Estimates for ideal, clean interfaces

Calculations on Na(110) on Al-ended Ti2AlN(0001) (211 MAX structure) with surrogate r2SCAN+rVV10 (remark: this method has passed no lab check, and failed one on pairs that react) yield a W_sep of 0.9 J m⁻².